{"formula": "Ca2Pd4Ge3", "sg": "#64", "xc": "ML-r²SCAN", "K0 [GPa]": 105}
{"formula": "Ge0.28125Si0.71875–Ga0.75Al0.25As heterointerface grown on GaAs(110)", "xc": "ML-HSE06 with spin–orbit coupling", "remark": "this method failed a lab check", "conduction band offset Ec(second layer) − Ec(first layer) [eV]": 0.43}
{"formula": "Ca2Ho3Se6", "sg": "C2/m", "xc": "ML-r²SCAN", "ρ(300 K) [μΩ-cm]": 32.9}
{"formula": "MgSe0.5625S0.4375–In0.3125Al0.6875As0.5625Sb0.4375 heterointerface grown on Ge(110)", "xc": "ML-HSE06 with spin–orbit coupling", "remark": "this method failed a lab check", "valence band offset Ev(first layer) − Ev(second layer) [eV]": -2.49}
{"formula": "LiAl13Ga3Si6Ag", "sg": "#225", "xc": "ML-r²SCAN", "ρ(300 K) [μΩ-cm]": 35.6}
{"formula": "ReO3-type FeF3", "sg": "#221", "xc": "ML-HSE06, on the structure from r2SCAN", "high-frequency dielectric constant (HSE06)": 2.42}
{"formula": "YH2 on β-Ga2O3(001)", "xc": "ML-r²SCAN", "interfacial energy γ [J/m^2]": -3.31}
{"formula": "Sc5U2", "sg": "Im-3m", "xc": "ML-r²SCAN", "heat of formation [eV per atom]": 0.14}